These calculated values have been blurred a little, so none is exact

Task: estimate the approximate HSE06 result for a nearest-neighbor V_C–P_C pair in cubic diamond (C).
Answer: pairing energy for (P_C–V_C)⁻ formed from P_C⁺ + V_C²⁻ (positive means attraction) 9.28 eV

Task: estimate the approximate HSE06 result for a nearest-neighbor H_i–Ca_Hf pair in monoclinic HfO2 (P21/c, #14) (remark: the host may rearrange around Ca_Hf–H_i(+2); the host may rearrange around Ca_Hf–H_i(+1)).
Answer: (+/2+) level relative to the valence band maximum 0.24 eV

Q: What does approximate HSE06 give for a nearest-neighbor V_O–C_O pair in HfO4Zr (Pc, #7) (ordered alloy phase) (remark: the host may rearrange around C_O–v_O(+8); C_O–v_O(+8) may not be converged; the host may rearrange around C_O(+6); C_O(+6) may not be converged)?
A: The pairing energy for (C_O–V_O)⁸⁺ formed from C_O⁶⁺ + V_O²⁺ (positive means attraction) is -0.57 eV.

Q: What does approximate HSE06 give for a nearest-neighbor F_i–O_F pair in CaF2 (Fm-3m, #225) (remark: O_F–F_i(-2) is lower with its parts further apart)?
A: The (2-/-) level relative to the valence band maximum is 4.78 eV.